Estimates for ideal, clean interfaces

Q: What does ML-predicted r²SCAN+rVV10 give for Nb₃Pt (110) [Pm3̄n] on a Ti (0001) [P6₃/mmc] substrate?
A: The work of separation is 4.86 J/m².

Task: estimate the ML-predicted r²SCAN+rVV10 result for P-3m1 Ge2As2Te5(0001) on Fm-3m Cs2SnCl6(111).
Answer: work of separation 0.23 J/m²

Q: What does ML-predicted r²SCAN+rVV10 give for Al(001) on Nb-ended NbB2(0001) (aluminium diboride structure) (remark: this method has passed no lab check, and failed one on pairs that react)?
A: The work of separation is 4.4 J/m².

Task: estimate the ML-predicted r²SCAN+rVV10 result for Fm-3m YSe(100) on C2/m Lu2Si2O7(110) (remark: this method failed a lab check: work of separation).
Answer: work of separation 0.81 J/m²

Q: What does ML-predicted r²SCAN+rVV10 give for ZrB₂ (0001) [P6/mmm] on a Pd₇Se₂ (100) [P2₁/c] substrate?
A: The work of separation is 4.27 J/m².

Task: estimate the ML-predicted r²SCAN+rVV10 result for Co (101̄0) [P6₃/mmc] on a Ti₆Ge₅ (011) [Ibam] substrate.
Answer: work of separation 3.94 J/m²

Q: What does ML-predicted r²SCAN+rVV10 give for Fd-3m ZnGa2O4(110) on Pmc21 ScAlN2(010) [wurtzite (10-10)]?
A: The work of separation is 2.39 J/m².

Task: estimate the ML-predicted r²SCAN+rVV10 result for Fddd Sc2Te3(001) on P4mm PbTiO3(100).
Answer: work of separation 0.92 J/m²

Task: estimate the ML-predicted r²SCAN+rVV10 result for NbC (100) [Fm3̄m] on an Y₆WO₁₂ (011̄2) [R3̄] substrate (remark: this method failed a lab check: work of separation).
Answer: work of separation 1.18 J/m²

Q: What does ML-predicted r²SCAN+rVV10 give for Ag (001) bonded to LiYF₄ (101) (remark: this method failed a lab check: a work of adhesion's change between two substrates)?
A: The work of separation is 0.4 J/m².

Q: What does ML-predicted r²SCAN+rVV10 give for P63/mmc MoSe2(0001) on Fm-3m CeO2(111)?
A: The work of separation is 0.4 J/m².

Q: What does ML-predicted r²SCAN+rVV10 give for Os (101̄0) [P6₃/mmc] on a LaZn₅ (112̄1) [P6/mmm] substrate?
A: The work of separation is 3.77 J/m².

Q: What does ML-predicted r²SCAN+rVV10 give for YRh₂ (110) [Fd3̄m] on a LiGa (110) [Fd3̄m] substrate?
A: The work of separation is 2.75 J/m².

Q: What does ML-predicted r²SCAN+rVV10 give for C2/m Nb6C5(021) on P63/mmc Re(10-10)?
A: The work of separation is 5.07 J/m².

Q: What does ML-predicted r²SCAN+rVV10 give for C2/m Ta2Te3(20-1) on Pnma Cr3C2(101)?
A: The work of separation is 0.96 J/m².

Q: What does ML-predicted r²SCAN+rVV10 give for Sc₄C₃ (100) [I4̄3d] on a ZrO₂ (001) [P4₂/nmc] substrate?
A: The work of separation is 2.01 J/m².

Q: What does ML-predicted r²SCAN+rVV10 give for Pd₃B (001) [Pnma] on a TiAl₃ (112) [I4/mmm] substrate?
A: The work of separation is 3.56 J/m².

Task: estimate the ML-predicted r²SCAN+rVV10 result for YSi₂ (112̄0) [P6/mmm] on a FeRh (100) [Pm3̄m] substrate.
Answer: work of separation 3.1 J/m²

Task: estimate the ML-predicted r²SCAN+rVV10 result for LaCu₂ (0001) [P6/mmm] on a Ta (100) [Im3̄m] substrate.
Answer: work of separation 3.88 J/m²

Task: estimate the ML-predicted r²SCAN+rVV10 result for WC (112̄0) [P6̄m2] on a RbGeI₃ (110) [Pm3̄m] substrate (remark: this method failed a lab check: work of separation).
Answer: work of separation 1.19 J/m²

Task: estimate the ML-predicted r²SCAN+rVV10 result for MoGe₂ (100) [Pnma] on a Ti (101̄1) [P6₃/mmc] substrate.
Answer: work of separation 4.03 J/m²

Q: What does ML-predicted r²SCAN+rVV10 give for P6322 Ni3N(0001) on P6/mmm ZrB2(10-11)?
A: The work of separation is 4.46 J/m².

Task: estimate the ML-predicted r²SCAN+rVV10 result for HfTe₃ (001) [P2₁/m] on a Na₂S (111) [Fm3̄m] substrate (remark: this method failed a lab check: work of separation).
Answer: work of separation 0.34 J/m²

Task: estimate the ML-predicted r²SCAN+rVV10 result for P63/mmc Cd(10-10) on Cmc21 Ge2ON2(110) (remark: this method failed a lab check: work of separation).
Answer: work of separation 1.38 J/m²

Q: What does ML-predicted r²SCAN+rVV10 give for CaCd₂Sb₂ (0001) [P3̄m1] on a BaAl₂O₄ (0001) [P6₃22] substrate?
A: The work of separation is 1.04 J/m².

Task: estimate the ML-predicted r²SCAN+rVV10 result for Ir (111) [Fm3̄m] on a Nb₄N₅ (100) [I4/m] substrate.
Answer: work of separation 3.13 J/m²

Q: What does ML-predicted r²SCAN+rVV10 give for Ir (111) bonded to TiSi (110) (remark: this method has passed no lab check, and failed one on pairs that react)?
A: The work of separation is 4.27 J/m².

Task: estimate the ML-predicted r²SCAN+rVV10 result for Cu3Au(111) on BeAl2O4(100) (olivine structure) (remark: this method failed a lab check: a work of adhesion's change between two substrates).
Answer: work of separation 1.53 J/m²

Task: estimate the ML-predicted r²SCAN+rVV10 result for Ni₃P (110) [I4̄] on an YGa₂ (0001) [P6/mmm] substrate.
Answer: work of separation 3.05 J/m²

Q: What does ML-predicted r²SCAN+rVV10 give for Mg (0001) [P6₃/mmc] on a SrAs (101̄0) [P6̄2m] substrate (remark: this method failed a lab check: work of separation)?
A: The work of separation is 1.08 J/m².

Task: estimate the ML-predicted r²SCAN+rVV10 result for TiAl₃ (101) [I4/mmm] on a Mg (101̄1) [P6₃/mmc] substrate.
Answer: work of separation 2.12 J/m²

Q: What does ML-predicted r²SCAN+rVV10 give for Zr (0001) [P6₃/mmc] on a KPrO₂ (0001) [R3̄m] substrate (remark: this method failed a lab check: work of separation)?
A: The work of separation is 0.44 J/m².